Learned estimates of DFT results for possibly hypothetical materials:

ML-r2SCAN+rVV10 with HSE06 band edges predicts that P-31m Ta2N(11-2-1) on P63/mmc MnTe(10-12), fit 2 (remark: this method failed a lab check) has a barrier height Φ_Bn of 0.6 eV.

ML-r²SCAN predicts that Fe–Co–B glass (48 at.% Fe, 34 at.% Co and 18 at.% B) (remark: a learned potential made the glass) has a formation energy E_f of 0.0 eV/atom.

ML-r2SCAN with HSE06's shift predicts that amorphous Si59Al26Se15 oxide (remark: a learned potential made the glass; this method failed a lab check) has an estimated optical band gap (Tauc) of 5.4 eV.

ML-r²SCAN predicts that HfMnCuSe4 (Imma, #74) has an estimated band-gap energy of 0.0 eV.

ML-HSE06 + SOC predicts that the SiGe (Ge content 84.375%)/InAlAs (In content 6.25%) heterojunction on a (001) Al0.8125Ga0.1875Sb substrate (remark: this method failed a lab check) has an E_c(second layer) - E_c(first layer) of 0.6 eV.

ML-r2SCAN+rVV10 with HSE06 band edges predicts that rhombohedral perovskite-structured LaAlO3(10−10) covered by La(111) has a barrier height Φ_Bn of 1.1 eV.

ML-r2SCAN with HSE06 band edges gives Mn on the Hf site in Hf3SiO8 (I-42m, #121) (remark: further charges may be stable) a (+1/0) thermodynamic transition level above the valence band edge of 1.1 eV.

ML-r2SCAN+rVV10 with HSE06 band edges predicts that the I41/amd SrCu2O2(100)/P2/c InTaO4(110) heterojunction has an E_v(film) - E_v(substrate) of 2.5 eV.

ML-r²SCAN predicts that amorphous HfAlGaOx (Hf:Al:Ga = 57:31:12) (remark: a learned potential made the glass) has a static relative permittivity of 15.

ML-HSE06 + SOC gives the GaSb/In0.6875Al0.3125As0.5625Sb0.4375 heterojunction on a (001) GaSb substrate (remark: this method failed a lab check) an E_v(first layer) - E_v(second layer) of 0.4 eV.

ML-r²SCAN gives AuTc5Ba6(011) surface (Immm, #71) a work function Φ of 2.1 eV.

ML-r2SCAN+rVV10 gives Fm-3m PbS(100) on P-3m1 SrZn2P2(0001) (remark: this method failed a lab check) a work of separation of 0.7 J/m².

ML-r²SCAN predicts that the (101) surface of Ca8Au3Si12 (Cmmm) has a surface energy γ of 0.9 J/m².

ML-r2SCAN and r2SCAN+rVV10 gives BSb4O5F5 (Cmcm) an optical dielectric constant of 3.4.

ML-r²SCAN predicts that BaNb on amorphous HfO2 with 4.5 O/nm² between them (remark: a learned potential made the glass; this method failed a lab check) has a metal gate effective work function of 3.2 eV.

ML-PBEsol predicts that Cr3CoN4 (P4/mmm, #123) has an enthalpy of formation of -0.4 eV/atom.

ML-r²SCAN gives the amorphous HfSiO4–Ni3Ti interface (remark: a learned potential made the glass) a work of separation W_sep without relaxation of 1.6 J/m².

ML-r2SCAN with hybrid band edges predicts that amorphous Zr0.8Ge0.2O2 in contact with 4H-SiC (remark: a learned potential made the glass; this method failed a lab check) has an electron injection barrier of 0.6 eV.

ML-r²SCAN gives the (01-15) surface of Sm6Al4BiC3 (R-3m) a work function Φ of 3.2 eV.

ML-r2SCAN+rVV10 predicts that ScCuSb2S5 (Cmc21, #36) has an effective mass of electrons of 0.5 mₑ.

ML-DD-RSH-CAM predicts that Al on the Sb site in Ca6Sb2AsP (P21/c, #14) (remark: further charges may be stable) has a (0/−1) thermodynamic transition level above the valence band edge of 1.1 eV.

ML-r2SCAN+U gives BaFe11O20 (P-1) an effective mass of electrons of 4 mₑ.

ML-r2SCAN, from the Fermi surface predicts that Hf3CBi (P1) has a ⟨ω_p⟩ of 2.6 eV.

ML-r²SCAN predicts that Cu3Ga3Cd2O11 (C2/c, #15) (temperature: 300) has an isotopically pure average lattice thermal conductivity at 300 K (r2SCAN, BTE) of 6 W m⁻¹ K⁻¹.

ML-r2SCAN+rVV10 with HSE06 band edges gives monolayer Sb2Te3 on Sn(100) (remark: this method failed a lab check) a barrier height Φ_Bn of -0.1 eV.

ML-r2SCAN+rVV10, quasi-harmonic to first order gives Ag2KPSe4 (I-42m, #121) a r2SCAN-calculated average linear thermal expansivity at T = 300 K of 18 ×10⁻⁶ K⁻¹.

ML-r2SCAN with HSE06 band edges predicts that TiFe2 on β-Ga2O3(100) (remark: this method failed a lab check) has a barrier height Φ_Bn of 0.2 eV.

ML-r2SCAN+rVV10 gives Ag2MgLa2BaS6 (P21/m, #11) an effective mass of electrons of 0.7 mₑ.

ML-r²SCAN predicts that a neutral Pd vacancy in MgPd2 (P63/mmc) (Pd-rich) has an E_form of 1.2 eV.

ML-r2SCAN+U predicts that Ni2CrCaTe3O14 (P-1, #2) has an effective mass of electrons of 10 mₑ.

ML-r²SCAN predicts that Cr3BaSe3S3 (Amm2, #38) has an enthalpy of formation of -1.2 eV/atom.

ML-r2SCAN with hybrid band edges predicts that amorphous Ti0.6Ta0.4O1.89N0.21 in contact with InGaAs2 (remark: a learned potential made the glass; this method failed a lab check) has an electron injection barrier of 1.5 eV.